Surrogate-model predictions for real and hypothetical materials (not calculations):

Q: What does ML-r2SCAN+U give for PdCuCd2F8 (P-1)?
A: The effective mass of holes is 9.3 m₀.